Formula, Functional, Remark, Ideal work of separation [J m⁻²]
Fm-3m sodium bromide (100)/F-43m zinc sulfide (110) interface, ML-r2SCAN+rVV10, this method failed a lab check, 0.22
Fm-3m palladium(110)/Fm-3m titanium nitride (100) interface, ML-r2SCAN+rVV10, this method failed a lab check, 2.67
"Pa-3 PdAs2(100) on Pca21 ZrO2(110), fit 2", ML-r2SCAN+rVV10, this method failed a lab check, 0.93
P63/mmc Zn(0001) on P63/mcm Hf5Ge3(10-10), ML-r2SCAN+rVV10, this method failed a lab check, 2.88
Cmcm indium phosphate (010)/Im-3m tungsten(110) interface, ML-r2SCAN+rVV10, this method failed a lab check, 2.24
Pm-3m strontium titanate (110)/P42/mnm iron(II) fluoride (001) interface, ML-r2SCAN+rVV10, this method failed a lab check, 1.50
Fm-3m hafnium oxide (111)/P-3m1 platinum diselenide (0001) interface, ML-r2SCAN+rVV10, this method failed a lab check, 0.43
C2/c praseodymium niobate (110)/Fm-3m cesium fluoride (100) interface, ML-r2SCAN+rVV10, this method failed a lab check, 0.89
P42/mnm molybdenum dioxide (100)/Fm-3m barium sulfide (100) interface, ML-r2SCAN+rVV10, this method failed a lab check, 0.50
P63/m silicon nitride (10-10)/Cmce BaB2Se6(001) interface, ML-r2SCAN+rVV10, this method failed a lab check, 0.81
Cmcm V2B3(010)/P3121 germanium dioxide (10-10) interface, ML-r2SCAN+rVV10, this method failed a lab check, 3.63
F-43m aluminum arsenide (110)/Cc copper germanium selenide (010) interface, ML-r2SCAN+rVV10, this method failed a lab check, 1.59
R3m molybdenum disulfide (0001)/Cmc21 potassium trisulfide (100) interface, ML-r2SCAN+rVV10, this method failed a lab check, 0.24
"R-3m antimony(0001)/P63/mmc ruthenium(10-10) interface, fit 3", ML-r2SCAN+rVV10, this method failed a lab check, 2.76
R-3m arsenic(0001)/I-42d zinc tin arsenide (101) interface, ML-r2SCAN+rVV10, this method failed a lab check, 0.39
Pnma barium hydride (001)/P42/mnm titanium dioxide (100) interface, ML-r2SCAN+rVV10, this method failed a lab check, 0.85